{"compound": "PtGe(001) [Pnma] on top of HfIr3(100) [Pm-3m], coincidence cell 2", "method": "ML-r2SCAN+rVV10", "remark": "this method failed a lab check", "work of separation [J/m²]": 3.88}
{"compound": "Au(111) [Fm-3m] on top of NbO(100) [Pm-3m]", "method": "ML-r2SCAN+rVV10", "remark": "this method failed a lab check", "work of separation [J/m²]": 3.42}
{"compound": "Mo2C(101) [Pbcn] on top of Bi2GeTe4(0001) [R-3m]", "method": "ML-r2SCAN+rVV10", "remark": "this method failed a lab check", "work of separation [J/m²]": 2.07}
{"compound": "P-3m1 MgBr2(0001) on Pm-3m LaAlO3(110)", "method": "ML-r2SCAN+rVV10", "remark": "this method failed a lab check", "work of separation [J/m²]": 0.26}
{"compound": "Bi2Te2Se(0001) [R-3m] on top of Bi2GeTe4(0001) [R-3m]", "method": "ML-r2SCAN+rVV10", "remark": "this method failed a lab check", "work of separation [J/m²]": 0.30}
{"compound": "ZrO2(001) [P4_2/nmc] on top of BAs(0001) [P6_3/mmc], coincidence cell 2", "method": "ML-r2SCAN+rVV10", "remark": "this method failed a lab check", "work of separation [J/m²]": 0.36}
{"compound": "KTbS2(10-14) [R-3m] on top of PbZrO3(001) [Pbam], coincidence cell 2", "method": "ML-r2SCAN+rVV10", "remark": "this method failed a lab check", "work of separation [J/m²]": 1.61}
{"compound": "Fd-3m Ca2Nb2O7(110) on Pm-3n W(110), fit 3", "method": "ML-r2SCAN+rVV10", "remark": "this method failed a lab check", "work of separation [J/m²]": 2.09}